These calculated values have been blurred a little, so none is exact.

Next is Hg0.5Zn0.5S/GaAs on GaAs(110) (remark: this method failed a lab check: barrier for electrons), where approximate HSE06 with spin–orbit coupling puts the electron barrier from the first layer into the second at 0.5 eV.
In approximate r²SCAN, the segregation energy (from the interior of Si0.75Ge0.25) associated with Mg substituting for Ge or Si at the Si/Si0.75Ge0.25(001) interface (1.66·10¹⁴ at./cm²) (remark: the alloy is an ordered stand-in) is about -0.02 eV.
If you need the hole barrier from the first layer into the second for the AlAsSb (Sb content 87.5%)–AlPSb (Sb content 93.75%) heterointerface, (110) orientation, at the in-plane lattice constant of InAs, approximate HSE06 with spin–orbit coupling gives about -0.04 eV.
Within the approximate HSE approximation, the migration barrier (in all three dimensions) for interstitial Pd (Pd_{i}) diffusion in bixbyite Sc2O3 (charge state +2, unpaired electrons: 2) (remark: If the spin changes on the way, to 0 unpaired electrons, the barrier in r2SCAN could be as low as 1.37 eV; If the spin changes on the way, to 0 unpaired electrons, the barrier in HSE06 could be as low as 1.28 eV) takes the value about 1.9 eV.
The approximate HSE number for the segregation energy (from the interior of Si0.5Ge0.5) of interstitial Cu at the Si0.5Ge0.5/Si(111) interface (1.95·10¹⁴ at./cm²) (remark: another sort of site lies lower; the alloy is an ordered stand-in) is about -0.2 eV.
For a system consisting of a N–Sr defect pair (NO–SrHf) in ferroelectric orthorhombic HfO2, the approximate r²SCAN lowest energy found relative to the nearest pair (charge -3, 4.0 Å apart) is -0.46 eV.
What does approximate HSE give for the migration barrier (along [0 0 1]) of interstitial Au (Au_{i}) diffusion in β-Si3N4 (charge state -1)? about 0.37 eV.
With approximate HSE06 (VASP, unrelaxed, k points: 4), the segregation energy from the bulk for As for Ge in plane 3 (site 1, with 4 Ge as neighbours) at a contact of amorphous Ti0.50Ge0.50 on Ge, sample 2 is -0.64 eV.
Using approximate r²SCAN, we find that the lowest energy found relative to the nearest pair (charge -3, 4.76 Å apart) for a Ga–Zn defect pair (GaSn–ZnSn) in rutile SnO2 (P42/mnm, #136) is -0.52 eV.
With exchange and correlation described by approximate HSE06 with spin–orbit coupling, the electron barrier from the first layer into the second for the InP–In0.1875Al0.25Ga0.5625As0.6875Sb0.3125 heterointerface, (001) orientation, at the in-plane lattice constant of InP is about 0.0 eV.
Note that the approximate r²SCAN with HSE06 band edges hole barrier for PtSn on Ge(001) (remark: this method failed its lab check) is about -0.37 eV.
Result for WSi2 (110) deposited on trigonal La2O3 (0001) (remark: this method failed a lab check: a barrier's change between two metals on one substrate), approximate r²SCAN+rVV10 with HSE06 band edges level, hole barrier: about 3.2 eV.
Modelling a B–Hf defect pair (BAl–HfAl) in wurtzite AlN (P63mc, #186) with approximate HSE, one finds that the binding energy (positive if they attract) (B_Al(+1) + Hf_Al(+1) → B_Al–Hf_Al(+2)) is -0.03 eV.
